Approximate values from a learned model for possibly hypothetical materials.

With ML-r²SCAN+rVV10, we obtain for the MnF$_2$(100)/Al(100) interface (remark: this method failed a lab check) a W$_{sep}$ of 0.98 J m⁻².

With ML-HSE06 hybrid DFT, we obtain for ordered K$_{0.5}$Na$_{0.5}$ScCl$_4$ (P2/m) a predicted band-gap energy of 4.83 eV.

With ML-r²SCAN+rVV10 with HSE06 band edges, we obtain for a Ca(100)/Rb$_2$P$_3$(011) stack (remark: this method failed a lab check) a Φ$_{Bn}$ of 0.27 eV.

Calculations on Mg$_2$ZnSi$_3$W$_3$N$_{12}$ (P$\bar{1}$) (temp. 300 K) with ML-r2SCAN meta-GGA yield a lattice thermal conductivity κ$_{pure}$ of isotopically pure material of 12.5 W m-1 K-1.

With ML-r2SCAN meta-GGA, we obtain for the (01$\bar{1}$8) surface plane of MnAu$_4$Al$_3$ (R$\bar{3}$m) an adsorption energy E$_{ads}$ of F at the r2SCAN level of -1.48 eV.

Calculations on the (010) surface plane of zinc silicon nitride (ZnSiN$_2$) (P2$_1$/c) (from the bulk band edges) with ML-r2SCAN meta-GGA yield an ionisation energy of 6.12 eV.

With ML-r²SCAN, quasi-harmonic to first order, we obtain for TaVN$_2$ (I4$_1$/amd) a mean linear thermal expansion coefficient at 300 K from r2SCAN of 5.9 ppm/°C.

Calculations on a Hf$_3$Al$_3$C$_5$(0001)/InGaN$_2$(010) [wurtzite (10-10)] stack, fit 2 with ML-r²SCAN+rVV10 with HSE06 band edges (remark: this method failed a lab check) yield a Φ$_{Bn}$ of -0.10 eV.

With ML-r²SCAN+rVV10, we obtain for Im-3m Mo(111) on F-43m CdS(100) (remark: this method failed a lab check) a W$_{sep}$ of 2.81 J m⁻².

Calculations on the (102) surface of MgTiAu2 (P4/mmm) with ML-r2SCAN meta-GGA yield a γ$_{surf}$ of 1.25 J m⁻².

With ML-r2SCAN meta-GGA, we obtain for Na4BaSi3O9 (P4bm) an effective hole mass of 6.4 m₀.

Calculations on MgTi$_5$O$_{11}$ (Pnma) with ML-r2SCAN meta-GGA yield an effective hole mass of 6.0 m₀.